Approximate values: calculated results with some random noise added.

For reference, the approximate DFT-r2SCAN migration barrier (along [0 0 1]) for V_Sn-mediated Ga_Sn diffusion in rutile SnO2 (charge state -5) (remark: r2SCAN's barrier changed by -0.32 eV from the smaller supercell to the larger, so it may not be converged in the cell's size; The guest and the vacancy have formal charges of one sign, so they may repel, and be kept together only by the definition) is about 2.1 eV.
The approximate DFT-r2SCAN result for the migration barrier (in all three dimensions) of V_Te-mediated As_Te diffusion in ZnTe (charge state +1) is 2.26 eV.
For Ta migration by the interstitial mechanism in TiO2 (P42/mnm, rutile, charge +5) (remark: r2SCAN's barrier changed by -0.34 eV from the smaller supercell to the larger, so it may not be converged in the cell's size; In r2SCAN another form that isn't compact lies up to 0.2 eV below the one that the barrier counts from), we find the approximate DFT-HSE06 migration barrier (within the (0 0 1) plane) to be 1.01 eV.
What does approximate DFT-HSE06 give for the migration barrier (in all three dimensions) of V_B-mediated Be_B diffusion in zinc-blende BAs (charge state -4) (remark: The guest and the vacancy have formal charges of one sign, so they may repel, and be kept together only by the definition; In r2SCAN a form with the empty site further from the guest, or the host further rearranged, lies up to 0.3 eV below the lowest compact form; The r2SCAN search in 216 sites also met a path whose top is at only about 3.1 eV)? 3.71 eV.
